Note: every value here is a machine-learned estimate of the named method's result; none was calculated or measured. Some random noise has been added.

The estimated HSE06 data give the neutral-pair binding energy (positive when the pair is more stable than its separate neutral parts) for the centre in silicon resulting from the capture of a single Fe interstitial by a single vacancy as 3.7 eV.
Q: What is the estimated HSE06 pair binding strength (energy by which the neutral pair lies below its separate neutral constituents) for a pair of adjacent defects in Ge comprising a substitutional O atom and Si substituting for Ge? A: about 0.68 eV.
The estimated HSE06 prediction for the pair binding energy (energy of the isolated neutral defects minus that of the neutral pair) of Si (Fd-3m) containing Al on the Si sublattice and an extra N atom between lattice sites as nearest neighbours is 1.4 eV.
Method: estimated HSE06; property: association energy (energy released on pairing, with all species neutral); structure: an interstitial Na atom next to a single Hf interstitial in germanium; value: 1.0 eV.
For the stepwise interstitial binding energy for the defect in Ge made by adding one N atom in an interstitial position to a cluster of three B substituted next to a vacancy (remark: all defects neutral), the estimated HSE06 value is 4.0 eV.
For a system consisting of the dopant-decorated vacancy InV in Ge (Fd-3m) after capturing Mn at an interstitial site, the estimated HSE06 neutral-interstitial binding energy is about 2.76 eV.
Based on estimated HSE06, the neutral complex binding energy for the Cu_Si substitutional defect and one Zr atom in place of a host Ge atom side by side in SiGe, ordered as zinc blende (the real alloy is random) is estimated at about 1.67 eV.
Question: For substitutional Al on the Si site immediately neighbouring substitutional Zr in silicon, what is the association energy (energy released on pairing, with all species neutral) in estimated HSE06? Answer: about 0.6 eV.
